Estimated by a model fitted to DFT

With ML-r²SCAN+rVV10, we obtain for cubic ScPt(110) grown on monoclinic ScTaO4(010) (remark: this method failed a lab check: work of separation) a W_sep of 1.5 J/m2. Calculations on C15 YPt2(100) grown on cubic CuCl(100) with ML-r²SCAN+rVV10 (remark: this method failed a lab check: work of separation) yield a W_sep of 2.7 J/m2. With ML-r²SCAN+rVV10, we obtain for Fm-3m HoS(100) on P4/mmm CoPt(001) a W_sep of 2.9 J/m2. Calculations on cubic K2SiF6(110) grown on cubic La2O3(110) with ML-r²SCAN+rVV10 yield a W_sep of 0.6 J/m2. With ML-r²SCAN+rVV10, we obtain for Cu3Au-type PaIr3(111) grown on cubic ScSb(100) a W_sep of 2.5 J/m2. With ML-r²SCAN+rVV10, we obtain for orthorhombic Nb2C(201) grown on fcc Pb(111) a W_sep of 2.4 J/m2. Calculations on hexagonal Ti(10-10) grown on orthorhombic Pd3S(001) with ML-r²SCAN+rVV10 yield a W_sep of 4.5 J/m2. With ML-r²SCAN+rVV10, we obtain for β-BeO2H2(001) grown on tetragonal Cs2HgO2(001) a W_sep of 0.5 J/m2.